Approximate values from a learned model for real and hypothetical materials

Au₄In in I4/m, tetragonal | ML-r2SCAN meta-GGA | bulk modulus 131 GPa